Calculated results with some random noise added

{"compound": "monoclinic HfO2", "system": "complex formed by Ba replacing Hf and a H interstitial", "method": "approximate DFT-HSE06", "remark": "the host may rearrange around Ba_Hf–H_i(+1)", "E(+1/-1) - E_VBM [eV]": 1.45}